ML estimates for possibly hypothetical materials.

La4IrCo2 (C2/m) was studied in ML-r2SCAN meta-GGA, where its position of the reflectivity dip equals 504 nm.